These calculated values have been blurred a little, so none is exact.

What does approximate PBE0 give for the E_bind for (Ca_Al–Ga_Al)⁺ formed from Ca_Al⁺ + Ga_Al⁰ (isolated defects minus complex) of the gallium-calcium pair (Ga_Al–Ca_Al) in w-AlN? about -0.11 eV.
Using approximate hybrid DFT (HSE06), we find that the E_bind for Fermi energy at mid-gap (isolated defects minus complex) for In on Hf's site next to Sc on Hf's site in monoclinic HfO2 (P21/c) is -0.1 eV.
This section concerns the vacancy-tantalum pair (V_O–Ta_Sn) in cassiterite (SnO₂), whose E_bind for (Ta_Sn–V_O)³⁺ formed from Ta_Sn⁺ + V_O²⁺ (isolated defects minus complex) in approximate PBE0 is about -0.7 eV.
Question: For the vacancy-germanium pair (V_Al–Ge_Al) in corundum (Al₂O₃) (remark: Ge_Al–v_Al(-4) may not be converged; Ge_Al–v_Al can rearrange into a lower defect; v_Al can rearrange into a lower defect), what is the E_bind for (Ge_Al–V_Al)⁴⁻ formed from Ge_Al⁻ + V_Al³⁻ (isolated defects minus complex) in approximate PBE0? Answer: about -0.38 eV.
The approximate PBE0 result for the E_bind for (Hf_Al–Hf_Al)⁻ formed from Hf_Al⁻ + Hf_Al⁰ (isolated defects minus complex) of the hafnium-hafnium pair (Hf_Al–Hf_Al) in wurtzite AlN (P6₃mc) is 1.62 eV.
Approximate hybrid DFT (HSE06) puts the E_bind for Fermi level at the host's own trapped hole's level (isolated defects minus complex) for the strontium-strontium pair (Sr_Hf–Sr_Hf) in m-HfO₂ (remark: the host may rearrange around Sr_Hf–Sr_Hf(+1); a lower state of Sr_Hf–Sr_Hf(+1) may be missing; the host may rearrange around Sr_Hf(+2)) at 0.58 eV.
Method: approximate hybrid DFT (HSE06); property: E_bind for (Si_Ge–Y_Ge)⁻ formed from Si_Ge⁰ + Y_Ge⁻ (isolated defects minus complex); structure: the yttrium-silicon pair (Y_Ge–Si_Ge) in α-quartz GeO₂ (remark: Si_Ge–Y_Ge can rearrange into a lower defect; Y_Ge can rearrange into a lower defect); value: -0.12 eV.
Checked the approximate hybrid DFT (HSE06) E_bind for (N_C–Hᵢ)²⁺ formed from N_C⁺ + Hᵢ⁺ (isolated defects minus complex) for the hydrogen-nitrogen pair (Hᵢ–N_C) in 4H-SiC (P6₃mc) and got about -1.06 eV.
The approximate hybrid DFT (HSE06) E_bind for (O_N–Zr_Al)²⁻ formed from O_N⁻ + Zr_Al⁻ (isolated defects minus complex) for the zirconium-oxygen pair (Zr_Al–O_N) in 2H-AlN is about 1.38 eV.
The table lists the approximate PBE0 E_bind for (Ca_Al–N_O)²⁺ formed from Ca_Al⁰ + N_O²⁺ (isolated defects minus complex) for the nitrogen-calcium pair (N_O–Ca_Al) in corundum (Al₂O₃) (remark: the host may rearrange around Ca_Al–N_O(+2)) as about 3.03 eV.
For the E_bind for (S_O–Fᵢ)³⁺ formed from S_O⁴⁺ + Fᵢ⁻ (isolated defects minus complex) of S on O's site next to interstitial F in monoclinic HfO2 (P21/c) (remark: S_O–F_i(+3) can rearrange into a lower defect; S_O–F_i can rearrange into a lower defect; the host may rearrange around S_O–F_i(+3); F_i can rearrange into a lower defect), approximate hybrid DFT (HSE06) yields about 2.16 eV.
What does approximate DFT (r2SCAN) give for the E_bind for (B_C–V_Si)⁻ formed from B_C⁻ + V_Si⁰ (isolated defects minus complex) of the vacancy-boron pair (V_Si–B_C) in zinc-blende SiC (remark: B_C–v_Si(-1) can rearrange into a lower defect; v_Si can rearrange into a lower defect)? about 1.22 eV.
In approximate DFT (r2SCAN), the E_bind for (K_Sn–K_Sn)²⁻ formed from K_Sn⁻ + K_Sn⁻ (isolated defects minus complex) associated with the potassium-potassium pair (K_Sn–K_Sn) in α-SnO is -0.22 eV.
Note on Zr on Y's site next to interstitial H in cubic Y2O3 (Ia-3): E_bind for (Zr_Y–Hᵢ)⁻ formed from Zr_Y⁰ + Hᵢ⁻ (isolated defects minus complex) with approximate PBE0 is about 0.71 eV.
Note on the zirconium-yttrium pair (Zr_Hf–Y_Hf) in o-HfO₂ (Pca2₁) (remark: the host may rearrange around Y_Hf(+1)): E_bind for (Y_Hf–Zr_Hf)⁺ formed from Y_Hf⁺ + Zr_Hf⁰ (isolated defects minus complex) with approximate hybrid DFT (HSE06) is -0.21 eV.
